Neural-network predictions for possibly hypothetical materials

* orthorhombic ScSr3Sb3 in Cmce, #64: ML-r²SCAN+rVV10 rigidity modulus 17.8 GPa
* triclinic Bi2TlNaCs2 in P1, #1: ML-r²SCAN+rVV10 effective mass of electrons 0.41 mₑ